Task: estimate the ML-r²SCAN result for tetragonal Ba1 Y2 Zn3 (space group P4/mmm).
Answer: lowest plasmon energy ħω_pl 11 eV

Task: estimate the ML-r²SCAN result for trigonal Al6 Hf10 In9 Ir2 Zn3 (space group P3m1).
Answer: lowest plasmon energy ħω_pl 15 eV

Task: estimate the ML-r²SCAN result for Lu2Pd2Cd (space group P4/mbm).
Answer: lowest plasmon energy ħω_pl 12 eV

Q: What does ML-r2SCAN+rVV10 give for tetragonal B1 Co1 La1 (space group P4/nmm)?
A: The lowest plasmon energy ħω_pl is 12 eV.

Task: estimate the ML-r²SCAN result for tetragonal Be3 Si2 Ti4 Zr1 (space group P4_122).
Answer: lowest plasmon energy ħω_pl 18 eV

Task: estimate the ML-r²SCAN result for Ti2CrIn3 (space group P63/mmc).
Answer: lowest plasmon energy ħω_pl 13 eV

Q: What does ML-r²SCAN give for trigonal C3 N3 S2 Ti8 (space group P-3m1)?
A: The lowest plasmon energy ħω_pl is 18 eV.

Task: estimate the ML-r²SCAN result for Ba7SrGa12 (space group C2/c).
Answer: lowest plasmon energy ħω_pl 10 eV

Q: What does ML-r²SCAN give for orthorhombic Hf2 Nb1 Pt2 (space group Cmmm)?
A: The lowest plasmon energy ħω_pl is 13 eV.

Q: What does ML-r²SCAN give for Rh5Sn4 (space group P63/mmc)?
A: The lowest plasmon energy ħω_pl is 16 eV.

Task: estimate the ML-r²SCAN result for orthorhombic B16 Nb15 Pb1 (space group Cmm2).
Answer: lowest plasmon energy ħω_pl 22 eV

Q: What does ML-r²SCAN give for tetragonal Au2 Mg2 Sm1 (space group I4/mmm)?
A: The lowest plasmon energy ħω_pl is 10 eV.

Q: What does ML-r²SCAN give for Pd2AgAu2 (space group C2/m)?
A: The lowest plasmon energy ħω_pl is 22 eV.

Task: estimate the ML-r2SCAN+U result for tetragonal Fe1 Mn2 O6 (space group P4/mbm).
Answer: lowest plasmon energy ħω_pl 6 eV

Task: estimate the ML-r²SCAN result for trigonal Co10 Ga3 Pr1 (space group P321).
Answer: lowest plasmon energy ħω_pl 15 eV

Q: What does ML-r²SCAN give for SrYNi5Bi4 (space group Pmc21)?
A: The lowest plasmon energy ħω_pl is 14 eV.